These calculated values have been blurred a little, so none is exact.

System: a N atom occupying an O lattice site paired with a Sc atom occupying a Mg lattice site in B1 magnesium oxide; functional: approximate HSE06; binding energy of the complex (neutral pair from neutral constituents, positive if bound): 5.0 eV.
Within the approximate HSE06 approximation, the binding energy of the complex (neutral pair from neutral constituents, positive if bound) for Cl on O's site next to Mg on Zn's site in wurtzite ZnO (P63mc) takes the value -0.29 eV.
In this work, the binding energy of the complex (neutral pair from neutral constituents, positive if bound) for B on Ge's site next to interstitial F in zinc-blende SiGe (F-43m, an ordered alloy) (remark: B_Ge–F_i(0) can rearrange into a lower defect; B_Ge–F_i can rearrange into a lower defect; F_i can rearrange into a lower defect) at the approximate HSE06 level is about 1.94 eV.
In the case of a P atom occupying a Si lattice site paired with H at an interstitial site in zinc blende Si0.5Ge0.5 (F-43m, alloy with ordered site occupancy) (remark: P_Si(+1) can rearrange into a lower defect), the binding energy of the complex (neutral pair from neutral constituents, positive if bound) from approximate HSE06 is 1.66 eV.
With exchange and correlation described by approximate HSE06, the binding energy of the complex (neutral pair from neutral constituents, positive if bound) for a F atom occupying an O lattice site paired with a vacancy on the Si sublattice in quartz (silica) (P3_221) (remark: the host may rearrange around F_O(0)) is about 5.58 eV.
With exchange and correlation described by approximate HSE06, the binding energy of the complex (neutral pair from neutral constituents, positive if bound) for Ge at a substitutional site paired with Zn at a substitutional site in diamond cubic silicon is 0.15 eV.
